Neural-network predictions for materials that may not exist.

With ML-DFT (r2SCAN), we obtain for SnAlBaH (Pbam, orthorhombic) an effective mass of a hole (m*h) of 0.34 m_0.

Calculations on Mg on Ga's site in MgGa2Se2O2 (R-3m) with ML-r²SCAN+rVV10 with HSE06 band edges (remark: further charges may be stable) yield a trap level Et − Ev (0/1-) of 0.68 eV.

With ML-r²SCAN+rVV10, we obtain for amorphous Ta77Ba23 oxide (remark: a learned potential made the glass) a density of 7.19 g/cm3.

With ML-HSE06 + spin-orbit coupling, we obtain for the Si/In0.5625Al0.4375P heterojunction, (110) orientation, at the in-plane lattice constant of GaAs (remark: this method failed a lab check) an electron barrier from Si into In0.5625Al0.4375P of 0.49 eV.

Calculations on LaYO3/BiIn0.5Y0.5O3 on BaSnO3(001) with an ML model of a dielectric-dependent hybrid + spin-orbit coupling (remark: this method failed a lab check) yield a hole barrier from LaYO3 into BiIn0.5Y0.5O3 of -0.85 eV.

Calculations on the (010) surface of LaCo2Al5 (Immm) with ML-DFT (r2SCAN) yield an electron work function of 4.04 eV.

Calculations on phosphorus pentoxide (Cm, monoclinic) with ML-DD-r²SCANH yield a predicted energy band gap of 10.03 eV.

With ML-r²SCAN+U and HSE06, we obtain for WTaPtO6 (P4_2nm, tetragonal) an electronic dielectric constant of 6.98.